V2Au4C (01-11) in P-3m1, No. 164 | ML-r²SCAN | workfunction: 4.74 eV
Co5Ga4Al in P4/mmm, No. 123 | ML-r²SCAN | estimated band gap: 0.00 eV
TlGeO3 in Pmma, No. 51 | ML-r2SCAN+rVV10 | conduction-band effective mass: 0.62 mₑ
RbKSb2O4 in C2 | ML-r2SCAN, quasi-harmonic to first order | r2SCAN-calculated average linear thermal expansivity at T = 300 K: 21.4 ppm/K